Surrogate-model predictions

* wurtzite GaN, Ga_i interstitial beside Hf substituting for Ga: ML-HSE06 (remark: shallow levels aren't counted) thermodynamic charge transition level (+2/0) from the valence band 2.83 eV
* monoclinic HfO2, Nb_Hf-Ti_Hf pair: ML-predicted HSE06 association energy for Nb_Hf(+1) + Ti_Hf(-1) → Nb_Hf–Ti_Hf(0) 0.34 eV